compound & space group & case & functional & remark & result \\
\hline
a-Si$_{0.9}$Al$_{0.1}$O$_{x}$N$_{y}$ (N/(N+O) = 0.11) & - & - & ML-r2SCAN+rVV10 & a learned potential made the glass & Young's modulus 88 GPa \\
Ce$_{2}$Co$_{12}$As$_{7}$ & No. 174 & (10$\bar{1}$0) surface plane & ML-RPBE & - & hydrogen adsorption energy calculated with the RPBE functional -0.71 eV \\
Si$_{0.46875}$Ge$_{0.53125}$/Si$_{0.03125}$Ge$_{0.96875}$ on Si$_{0.125}$Ge$_{0.875}$(001) & - & - & ML-HSE06 with spin–orbit coupling & this method failed a lab check & valence band offset (Si$_{0.46875}$Ge$_{0.53125}$ relative to Si$_{0.03125}$Ge$_{0.96875}$) -0.29 eV \\
La6In5Ge & Cm & (31-3) surface & ML-r2SCAN & - & surface energy per unit area 0.83 J/m2 \\
scandium(III) bromide & No. 12 & (100) surface plane, from the bulk band edges & ML-HSE06 & - & ionization energy 7.96 eV \\
InP2O2N3 & Cm & - & ML-r2SCANh & - & ion-clamped dielectric constant 3.90 \\
In$_{0.125}$Ga$_{0.875}$As$_{0.0625}$Sb$_{0.9375}$/In$_{0.875}$Al$_{0.125}$As on GaSb(110) & - & - & ML-HSE06 with spin–orbit coupling & this method failed a lab check & valence band offset (In$_{0.125}$Ga$_{0.875}$As$_{0.0625}$Sb$_{0.9375}$ relative to In$_{0.875}$Al$_{0.125}$As) 0.65 eV \\
copper & - & dilute Al impurity & ML-r2SCAN & - & solution enthalpy referenced to the pure solute element -0.76 eV \\
a-TiO$_{x}$N$_{y}$ (N/(N+O) = 0.34) & - & - & ML-r2SCAN+rVV10 & a learned potential made the glass & Young's modulus 158 GPa \\
Nb$_{3}$Al$_{2}$O & No. 213 & V$_\text{Al}^{×}$ defect, Al-rich & ML-r2SCAN & - & energy of formation 2.55 eV \\
SrCa$_{2}$O$_{3}$ & No. 65 & - & ML-r2SCAN & without LO-TO splitting & ω$_{max}$(Γ) 466 1/cm \\
InP (001) covered by PtSn & - & - & ML-r2SCAN & - & interfacial energy 0.79 J/m2 \\
Mo2N & Pnnm & - & ML-r2SCAN & - & incompressibility 320 GPa \\
Fm-3m NaBr(110) on Fdd2 PtF4(100) & - & - & ML-r2SCAN+rVV10 & this method failed a lab check & separation work 0.90 J/m2 \\
BrCNTe & No. 160 & - & ML-HSE06 & - & estimated band-gap energy 2.29 eV \\
Ga$_{2}$Ti$_{2}$O$_{7}$ & No. 2 & Si$_\text{Ga}$ defect & ML-r2SCAN with HSE06 band edges & further charges may be stable & transition level ε(+/0) measured from the VBM 3.90 eV \\